Source of all values: a machine-learned model estimating the named method's output, not calculations or measurements. Some random noise has been added.

ML-predicted HSE06 predicts the defect-pair binding energy for SiC (P63mc) with the Ta interstitial sitting right next to a single Fe interstitial (remark: all defects neutral) to be 2.39 eV.
Property: interface segregation energy (referenced to the dopant inside the semiconductor, negative if the best interface site attracts it); system: a single Nb interstitial at the interface of amorphous SrO on SiGe(001) (remark: an idealized interface; a learned potential made the glass); ML-predicted r2SCAN value: -2.14 eV.
Modelling Ge on the Si sublattice at the boundary between Si(001) and a film of amorphous HfTiO4 (remark: an idealized interface; a learned potential made the glass) with ML-predicted r2SCAN, one finds that the best-site segregation energy is -0.02 eV.
The ML-predicted r2SCAN result for the relaxed adhesion energy (work per area to split the interface, minimized over which surface keeps the impurity) of Ru(0001) on α-cristobalite-type SiO2(101) with 3.7e14 N atoms per square centimetre trapped beneath the film (remark: not checked against measurements) is about 0.01 J/m2.
In ML-predicted r2SCAN, the interfacial segregation energy (energy at the preferred interface site, taking the semiconductor interior as zero) associated with the Ru2Si/SiGe(001) interface with Nb at an interstitial site (remark: an idealized interface) is about -1.5 eV.
Method: ML-predicted r2SCAN+rVV10; property: interfacial work of separation (both surfaces relaxed, impurity retained by the one that binds it more strongly); structure: NiAl(110) in contact with TiB(101) (FeB structure) across an interface containing H at a dose of 5.8e14 cm^-2 (remark: this method has passed no lab check, and failed one on pairs that react); value: 1.7 J/m².
For the neutral-state binding energy of the B interstitial with Mg on the Si sublattice as its nearest neighbour in SiGe, ordered as zinc blende (the real alloy is random), ML-predicted HSE06 yields 1.8 eV.
The table lists the ML-predicted r2SCAN interfacial segregation energy (energy at the preferred interface site, taking the semiconductor interior as zero) for the PdIn/Ge(001) interface with a single Li interstitial (remark: an idealized interface) as -0.44 eV.
The entry for Te substituting for Si immediately neighbouring Pd at an interstitial site in silicon records the ML-predicted HSE06 neutral complex binding energy as about 0.52 eV.
Applied to Cu(111) on LiF(110) (rock salt structure) with 8.1e14 S atoms per square centimetre trapped beneath the film (remark: this method failed a lab check: a work of adhesion's change between two substrates), ML-predicted r2SCAN+rVV10 gives the film-substrate work of separation (including relaxation, with the impurity remaining on the surface where it is more stable) as 0.3 J/m2.
As for the Re(0001)/Pb-ended tetragonal perovskite-type PbTiO3(100) boundary decorated with a sheet density of 7.7e14 F atoms per cm² (remark: this method failed a lab check: a work of adhesion's change between two substrates), the work of adhesion (energy per area to part the interface into relaxed surfaces, leaving the impurity where the energy is lower) with ML-predicted r2SCAN+rVV10 comes out at about 1.09 J/m2.
For the Ta(110)/GaN(10-10) (wurtzite structure) junction incorporating 9.9 atoms/nm² of O (remark: this method failed its lab check), the work of separation (relaxed separated slabs minus the joined interface, per unit area, with the impurity on its preferred side) expected from ML-predicted r2SCAN+rVV10 is 1.3 J/m².
Q: What is the ML-predicted r2SCAN interfacial segregation energy for substitutional B on the Ge site at an interface site in the NbGe2/Ge(110) stack (remark: an idealized interface)? A: 0.0 eV.
For a system consisting of bixbyite Y2O3 with interstitial Li sitting right next to a single Mn atom replacing Y, the ML-predicted HSE06 neutral-pair binding energy (positive when the pair is more stable than its separate neutral parts) is 1.52 eV.
If ML-predicted HSE06 is used for a complex of one Al atom in an interstitial position and the Cr-on-Ga substitution at nearest-neighbour separation in In0.5Ga0.5As, with In and Ga in alternate (001) planes (the real alloy is mostly random), the resulting binding energy (drop in energy from two distant neutral defects to one neutral pair) is 1.1 eV.
The ML-predicted r2SCAN result for the interfacial segregation energy (energy at the preferred interface site, taking the semiconductor interior as zero) of amorphous Y2O3 on Si(001) with a single Na interstitial at the interface (remark: an idealized interface; a learned potential made the glass) is -2.10 eV.
[ML-predicted HSE06] The pairing energy (isolated neutral defects minus neutral pair, positive if bound) for the Si-on-Se substitution immediately neighbouring a vacant Se site in bulk 2H-WSe2 is 0.1 eV.
